Surrogate-model predictions

{"formula": "FeCo(110) (Pm-3m) on LaNbO4(22-1) (C2/c)", "xc": "ML-estimated r2SCAN+rVV10", "remark": "this method failed a lab check: work of separation", "work of separation [J/m2]": 1.28}
{"formula": "TiSi(001) (Pnma) on Ni2Si(001) (Pnma)", "xc": "ML-estimated r2SCAN+rVV10", "work of separation [J/m2]": 3.53}
{"formula": "Mg2SiO4(100) (Pnma) on MnF2(100) (P42/mnm)", "xc": "ML-estimated r2SCAN+rVV10", "work of separation [J/m2]": 0.79}
{"formula": "P42/n Hf3Ge(100) on I4/mmm Ba4Sb2O(001)", "xc": "ML-estimated r2SCAN+rVV10", "remark": "this method failed a lab check: work of separation", "work of separation [J/m2]": 1.49}
{"formula": "FeRh(100) (Pm-3m) on CaAg(111) (Cmcm)", "xc": "ML-estimated r2SCAN+rVV10", "work of separation [J/m2]": 2.69}
{"formula": "K3P(0001) (P63/mmc) on BaTiO3(100) (P4mm)", "xc": "ML-estimated r2SCAN+rVV10", "work of separation [J/m2]": 0.81}
{"formula": "NiSb2(010) (Pnnm) on TaO2(110) (P42/mnm)", "xc": "ML-estimated r2SCAN+rVV10", "work of separation [J/m2]": 0.86}
{"formula": "I4/mmm In(110) on I-4 Cu2ZnSnS4(001)", "xc": "ML-estimated r2SCAN+rVV10", "remark": "this method failed a lab check: work of separation", "work of separation [J/m2]": 1.52}